Q: What does ML-r2SCAN give for Pd2Fe5Zn9Mn4Ba in I4_1/amd?
A: The estimated band-gap energy is 0.0 eV.

Q: What does ML-r2SCAN give for Y2Cu5Bi in P-6m2?
A: The estimated band-gap energy is 0.0 eV.

Task: estimate the ML-r2SCAN result for Pt7Pd7Bi4La2 in P-1.
Answer: estimated band-gap energy 0.0 eV

Q: What does ML-r2SCAN+rVV10 give for CuY2S5 in P2_1?
A: The estimated band-gap energy is 0.0 eV.